| Compound | Space group | Method | Remark | Result |
|---|---|---|---|---|
| bilayer TaSe₂ | - | ML-r2SCAN+rVV10 | this method failed a lab check | work of separation 0.359 J/m2 |
| KNi4C4 | Cmc21 | ML-r2SCAN | - | estimated band gap Eg 0.00 eV |